Estimated by a model fitted to DFT

At the ML-estimated HSE06 level, the complex formed by C incorporated on the O sublattice and Na in an interstitial position (C_O–Na_i) in sapphire (Al2O3) (remark: shallow levels aren't counted) shows an Ec − ε(7+/5+) of 7.45 eV.